Learned estimates of DFT results.

crystal  symmetry  functional  widest phonon gap [cm-1]
Sr3Nb2LiO9  P-3m1  ML-r²SCAN+U  107